Surrogate-model predictions

[ML-estimated r2SCAN+rVV10] tantalum carbide (100) (Fm-3m)/Co2FeAl(110) (Fm-3m) stack: ideal work of separation (W_sep) = 2.73 J m⁻²
[ML-estimated r2SCAN+rVV10] hafnium(0001) (P6_3/mmc)/strontium hafnate (101) (Pnma) stack (remark: this method failed a lab check: work of separation): ideal work of separation (W_sep) = 1.93 J m⁻²
[ML-estimated r2SCAN+rVV10] ruthenium aluminide (111) (Pm-3m)/CaMg2Sb2(10-11) (P-3m1) stack (remark: this method failed a lab check: work of separation): ideal work of separation (W_sep) = 2.44 J m⁻²
[ML-estimated r2SCAN+rVV10] Ti6Ge5(010) (Ibam)/nickel disilicide (110) (Fm-3m) stack: ideal work of separation (W_sep) = 2.49 J m⁻²
[ML-estimated r2SCAN+rVV10] platinum digermanide (110) (Pnnm)/iron carbide (110) (Pnma) stack: ideal work of separation (W_sep) = 2.76 J m⁻²
[ML-estimated r2SCAN+rVV10] AuSn4(010) (Ccce)/Ti3AlC(100) (Pm-3m) stack: ideal work of separation (W_sep) = 2.34 J m⁻²
[ML-estimated r2SCAN+rVV10] arsenic telluride (001) (C2/m)/ZnO2H2(010) (P2_12_12_1) stack: ideal work of separation (W_sep) = 0.42 J m⁻²
[ML-estimated r2SCAN+rVV10] molybdenum(100) (Im-3m)/KInTe2(211) (I4/mcm) stack (remark: this method failed a lab check: work of separation): ideal work of separation (W_sep) = 2.23 J m⁻²
[ML-estimated r2SCAN+rVV10] zirconium disilicide (001) (Cmcm)/sodium oxide (110) (Fm-3m) stack (remark: this method failed a lab check: work of separation): ideal work of separation (W_sep) = 1.32 J m⁻²
[ML-estimated r2SCAN+rVV10] Pm-3m LaZn(110) on Im-3m Li(100): ideal work of separation (W_sep) = 1.1 J m⁻²
[ML-estimated r2SCAN+rVV10] titanium trialuminide (001) (I4/mmm)/xenon tetrafluoride (10-2) (P2_1/c) stack (remark: this method failed a lab check: work of separation): ideal work of separation (W_sep) = 6.45 J m⁻²
[ML-estimated r2SCAN+rVV10] Ta6S(100) (C2/c)/germanium(111) (Fd-3m) stack (remark: this method failed a lab check: work of separation): ideal work of separation (W_sep) = 2.67 J m⁻²
[ML-estimated r2SCAN+rVV10] Pd3Sn(111) (Pm-3m)/molybdenum monocarbide (11-20) (P-6m2) stack: ideal work of separation (W_sep) = 3.55 J m⁻²
[ML-estimated r2SCAN+rVV10] Fd-3m YIr2(110) on Pnma Ca3AsN(100) (remark: this method failed a lab check: work of separation): ideal work of separation (W_sep) = 2.24 J m⁻²
[ML-estimated r2SCAN+rVV10] MgAg(100) (Pm-3m)/magnesium silicide (110) (Fm-3m) stack (remark: this method failed a lab check: work of separation): ideal work of separation (W_sep) = 1.57 J m⁻²
[ML-estimated r2SCAN+rVV10] P63/mmc Be(10-11) on R3m InSe(0001) (remark: this method failed a lab check: work of separation): ideal work of separation (W_sep) = 0.27 J m⁻²
[ML-estimated r2SCAN+rVV10] Zr3AlN(010) (Cmcm)/trititanium aluminide (20-21) (P6_3/mmc) stack: ideal work of separation (W_sep) = 3.74 J m⁻²
[ML-estimated r2SCAN+rVV10] C2/c Cu6Sn5(100) on Fm-3m Pd(111): ideal work of separation (W_sep) = 3.25 J m⁻²
[ML-estimated r2SCAN+rVV10] Nb5Se4(110) (I4/m)/manganese(II) fluoride (110) (P4_2/mnm) stack (remark: this method failed a lab check: work of separation): ideal work of separation (W_sep) = 1.03 J m⁻²
[ML-estimated r2SCAN+rVV10] Ca(111) on TaC(001) (rock salt structure) (remark: this method has passed no lab check, and failed one on pairs that react): separation work = 1.88 J m⁻²
[ML-estimated r2SCAN+rVV10] silver(100) (Fm-3m)/lutetium(0001) (P6_3/mmc) stack: ideal work of separation (W_sep) = 2.94 J m⁻²
[ML-estimated r2SCAN+rVV10] P-3m1 Zr5Te6(10-10) on R-3m Pt2Te3(0001): ideal work of separation (W_sep) = 0.37 J m⁻²
[ML-estimated r2SCAN+rVV10] gold(100) (Fm-3m)/strontium stannate (010) (Pnma) stack (remark: this method failed a lab check: work of separation): ideal work of separation (W_sep) = 1.15 J m⁻²
[ML-estimated r2SCAN+rVV10] magnesium tungstate (110) (P2/c)/Ba3W2O9(01-12) (R-3c) stack: ideal work of separation (W_sep) = 0.77 J m⁻²
[ML-estimated r2SCAN+rVV10] titanium monoxide (20-1) (C2/m)/copper dialuminide (110) (I4/mcm) stack: ideal work of separation (W_sep) = 1.97 J m⁻²
[ML-estimated r2SCAN+rVV10] strontium zinc oxide (001) (Pnma)/strontium orthovanadate (0001) (R-3m) stack: ideal work of separation (W_sep) = 1.15 J m⁻²
[ML-estimated r2SCAN+rVV10] nickel ditelluride (0001) (P-3m1)/lead telluride (100) (Fm-3m) stack (remark: this method failed a lab check: work of separation): ideal work of separation (W_sep) = 0.44 J m⁻²
[ML-estimated r2SCAN+rVV10] rhenium(0001) (P6_3/mmc)/tungsten(111) (Im-3m) stack: ideal work of separation (W_sep) = 5.14 J m⁻²
[ML-estimated r2SCAN+rVV10] hafnium nitride (100) (Fm-3m)/strontium(10-11) (P6_3/mmc) stack: ideal work of separation (W_sep) = 0.99 J m⁻²
[ML-estimated r2SCAN+rVV10] Ni3Sn4(100) (C2/m)/boron subphosphide (01-12) (R-3m) stack (remark: this method failed a lab check: work of separation): ideal work of separation (W_sep) = 3.14 J m⁻²
[ML-estimated r2SCAN+rVV10] sodium iodide (100) (Fm-3m)/barium titanate (100) (P4mm) stack: ideal work of separation (W_sep) = 0.35 J m⁻²
[ML-estimated r2SCAN+rVV10] lithium(110) (Im-3m)/holmium(0001) (P6_3/mmc) stack: ideal work of separation (W_sep) = 1.53 J m⁻²